Task: estimate the ML-r2SCAN+rVV10 result for CdAs2(100) (I4122) with an AlN(11-20) (P63mc) overlayer (remark: this method failed a lab check).
Answer: work of separation 0.88 J/m²

Q: What does ML-r2SCAN+rVV10 give for InGaO3(11-20) (P63/mmc) with a MnPt(110) (P4/mmm) overlayer (remark: this method failed a lab check)?
A: The work of separation is 2.00 J/m².

Q: What does ML-r2SCAN+rVV10 give for La10Si8O3(10-10) (P6/mmm) with a FePd(100) (P4/mmm) overlayer (remark: this method failed a lab check)?
A: The work of separation is 2.94 J/m².

Q: What does ML-r2SCAN+rVV10 give for Ir3Si(101) (I4/mcm) with an Al(111) (Fm-3m) overlayer (remark: this method failed a lab check)?
A: The work of separation is 4.67 J/m².

Task: estimate the ML-r2SCAN+rVV10 result for SrSe(100) (Fm-3m) with a SnO2(100) (P42/mnm) overlayer (remark: this method failed a lab check).
Answer: work of separation 0.73 J/m²

Task: estimate the ML-r2SCAN+rVV10 result for P42/mnm MgH2(110) on R-3c Al2O3(01-12) (remark: this method failed a lab check).
Answer: work of separation 1.25 J/m²

Task: estimate the ML-r2SCAN+rVV10 result for NdOBr(001) (P4/nmm) with a W(111) (Pm-3n) overlayer (remark: this method failed a lab check).
Answer: work of separation 0.70 J/m²

Q: What does ML-r2SCAN+rVV10 give for Cu3VSe4(110) (P-43m) with a Sr(0001) (P63/mmc) overlayer (remark: this method failed a lab check)?
A: The work of separation is 1.69 J/m².

Q: What does ML-r2SCAN+rVV10 give for Ta2O5(100) (C2/c) with a Hf(0001) (P63/mmc) overlayer (remark: this method failed a lab check)?
A: The work of separation is 3.16 J/m².

Task: estimate the ML-r2SCAN+rVV10 result for P4/mmm FePt(101) on P63/mmc MnBi(10-10) (remark: this method failed a lab check).
Answer: work of separation 2.08 J/m²

Task: estimate the ML-r2SCAN+rVV10 result for Fm-3m LaTe(100) on I41/amd Zr9S2(101) (remark: this method failed a lab check).
Answer: work of separation 1.71 J/m²

Q: What does ML-r2SCAN+rVV10 give for Fm-3m Au(100) on Pnma SrCaSi(001) (remark: this method failed a lab check)?
A: The work of separation is 2.20 J/m².